These notes report only estimates from a machine-learned model of what the named methods would give, not calculations or measurements. Some random noise has been added.

Applied to Y on Ge's site next to interstitial F in diamond-cubic Ge (Fd-3m), ML-predicted HSE gives the binding energy (positive if they attract) (between neutral defects) as 1.7 eV.
For Pd_Si–Au_i in Si-I, ML-predicted HSE gives the binding energy (positive if they attract) (between neutral defects) as 2.34 eV.
Note that the ML-predicted HSE Eb (neutral pair from neutral constituents, positive = bound) for Ag at a substitutional site paired with Ag at a substitutional site in germanium is 0.5 eV.
The value we adopt for the ML-predicted HSE binding energy (positive = bound) for neutral defects of Mn on Si's site next to interstitial H in diamond cubic Si (Fd-3m) is 2.1 eV.
ML-predicted HSE predicts the complex binding energy (energy released on pairing) for neutral defects for Pt on Ge's site next to interstitial N in zinc-blende SiGe (F-43m, an ordered alloy) to be about 0.96 eV.
In ML-predicted HSE, the Eb for neutral defects (positive = bound) associated with a B–Re defect pair (B_Ge–Re_Ge) in zinc-blende Si₀.₅Ge₀.₅ (F4̄3m, ordered alloy phase) is about 0.10 eV.
In the ML-predicted HSE description of a cluster of two S substituted next to a vacancy in α-germanium, the total association energy (energy released when the vacancy and all dopants come together, all species neutral) is 4.7 eV.
Within the ML-predicted HSE approximation, the binding energy E_b (neutral defects, isolated defects minus complex) for Zr on Si's site next to interstitial Hf in zinc-blende SiGe (F-43m, an ordered alloy) takes the value 2.1 eV.
Result for a copper–niobium defect pair (Cu(Ge)–Nb(i)) in zinc-blende Si0.5Ge0.5 (ordered alloy phase), ML-predicted HSE level, pairing energy for neutral pair from neutral constituents (isolated defects minus complex): about 2.4 eV.
Turning to interstitial Ni bound to the PV complex in diamond cubic Si (Fd-3m), the ML-predicted HSE neutral-interstitial binding energy amounts to 3.68 eV.
